| Formula | Theory | ΔG_seg at grain boundaries [eV] |
|---|---|---|
| F in the Ir matrix (T = 500 K) | ML-r2SCAN | -1.6 |